# Values estimated by a neural network for real and hypothetical materials

At the ML-r2SCAN level, the zirconium hafnium oxide ZrHfO4 (space group C2/c) (remark: without LO-TO splitting) shows a top zone-centre optical mode of 746 cm^-1.

At the ML-r2SCAN with HSE06 band edges level, a P dopant on an O site (P_O) in Mg2GeO4 (space group I-42d) (remark: further charges may be stable) shows a (0/+1) defect level above the top of the valence band of 2.71 eV.

According to ML-r2SCAN+rVV10 with HSE06 band edges, Cmcm HfSi2(021) on P21/c SrNb2O6(101) (remark: this method failed a lab check) has an Ec − EF at the interface of 0.34 eV.

At the ML-HSE06 + SOC level, the interface of Al0.25Ga0.75As0.8125P0.1875 with Al0.125Ga0.875As0.75P0.25, pseudomorphic on GaAs(001) (remark: this method failed a lab check) shows a band offset CBM(second layer) − CBM(first layer) of -0.07 eV.

At the ML-r2SCAN level, MgTc4Co6Ga intermetallic (space group C2/m) shows an incompressibility of 204 GPa.

At the ML-r2SCAN level, the titanium aluminum indium nitride Ti3Al4In9N17 (space group Cm) (at 300 K) shows a kL (no isotope scattering) of 31.2 W m⁻¹ K⁻¹.

At the ML-r2SCAN level, the (100) surface of Zr3V2Co2Sn7O27 (space group P-1) shows a specific surface energy of 1.08 J/m^2.

According to ML-r2SCAN+rVV10, KLi6TiTlO6 (space group P21/c) (remark: without LO-TO splitting) has a top zone-centre optical mode of 798 cm^-1.